Surrogate-model predictions

{"compound": "HfO₄Zr", "space_group": "Pc, No. 7", "system": "Ge–Re complex (GeHf–ReHf), chemically ordered alloy", "method": "ML-predicted HSE06 hybrid DFT", "binding energy of the complex (Ge_{Hf}⁰ + Re_{Hf}³⁺ → (Ge_{Hf}–Re_{Hf})³⁺, positive = bound) [eV]": 0.5}
{"compound": "cubic O₃Sc₂", "system": "C–K complex (C_{O}–Kᵢ)", "method": "estimated HSE06 hybrid DFT", "remark": "shallow levels aren't counted", "(0/1-) CTL above the VBM [eV]": 3.19}
{"compound": "Si", "system": "migration of the Sn interstitial, q = -1", "method": "surrogate r2SCAN meta-GGA", "migration barrier [eV]": 0.82}
{"compound": "theta-Al₂O₃", "space_group": "C2/m, No. 12", "system": "Nb–C complex (Nb_{Al}–Cᵢ)", "method": "estimated HSE06 hybrid DFT", "binding energy of the complex (Nb_{Al}¹⁺ + Cᵢ¹⁺ → (Nb_{Al}–Cᵢ)²⁺, positive = bound) [eV]": 0.59}
{"compound": "OZn", "system": "C–Na complex (CZn–NaZn)", "method": "ML-predicted HSE06 hybrid DFT", "binding energy of the complex (EF at the CBM, positive = bound) [eV]": 0.91}
{"compound": "HfSiO4", "space_group": "I41/amd", "system": "Mg on Hf's site next to Sb on Hf's site", "method": "ML-HSE06 hybrid DFT", "binding energy of the complex (neutral pair from neutral constituents, positive = bound) [eV]": 4.15}
{"compound": "HfO2", "space_group": "Pca21", "system": "C on Hf's site next to interstitial Ni", "method": "ML-estimated HSE06 hybrid DFT", "binding energy of the complex (C_{Hf}⁰ + Niᵢ¹⁺ → (C_{Hf}–Niᵢ)¹⁺, positive = bound) [eV]": 1.86}
{"compound": "monoclinic Ga₂O₃", "system": "Zn–C complex (Zn_{Ga}–Cᵢ)", "method": "ML-HSE06 hybrid DFT", "remark": "shallow levels aren't counted", "(3+/1+) CTL above the VBM [eV]": 0.44}
{"compound": "CdTe", "system": "Al–Mg complex (AlCd–MgCd)", "method": "ML-estimated HSE06 hybrid DFT", "binding energy of the complex (neutral pair from neutral constituents, positive = bound) [eV]": 0.06}
{"compound": "β-N₄Si₃", "system": "Al–Ta complex (AlSi–TaSi)", "method": "surrogate HSE06 hybrid DFT", "binding energy of the complex (Al_{Si}⁰ + Ta_{Si}¹⁺ → (Al_{Si}–Ta_{Si})¹⁺, positive = bound) [eV]": 0.11}
{"compound": "AlN", "system": "vacancy–Li complex (V_{Al}–Liᵢ)", "method": "surrogate HSE06 hybrid DFT", "binding energy of the complex (EF at the VBM, positive = bound) [eV]": 0.44}
{"compound": "CaF2", "space_group": "Fm-3m", "system": "Mo migration by the interstitial mechanism, fluorite-type, charge +1", "method": "ML-estimated r2SCAN meta-GGA", "migration barrier [eV]": 1.87}
{"compound": "hexagonal La₂O₃", "system": "B–K complex (BLa–KLa)", "method": "ML-estimated HSE06 hybrid DFT", "binding energy of the complex (B_{La}⁰ + K_{La}²⁻ → (B_{La}–K_{La})²⁻, positive = bound) [eV]": 0.49}
{"compound": "GaP", "system": "N–Ti complex (NP–TiGa)", "method": "ML-predicted HSE06 hybrid DFT", "binding energy of the complex (neutral pair from neutral constituents, positive = bound) [eV]": 0.33}
{"compound": "zinc-blende GeSi", "space_group": "F4̄3m, No. 216", "system": "Fe–H complex (Fe_{Ge}–Hᵢ), chemically ordered alloy", "method": "surrogate HSE06 hybrid DFT", "remark": "shallow levels aren't counted", "(1+/0) CTL below the CBM [eV]": 0.62}
{"compound": "4H-CSi", "system": "N–Na complex (N_{C}–Naᵢ)", "method": "ML-HSE06 hybrid DFT", "binding energy of the complex (N_{C}¹⁺ + Naᵢ¹⁺ + 2 e⁻ → (N_{C}–Naᵢ)⁰, positive = bound) [eV]": 0.45}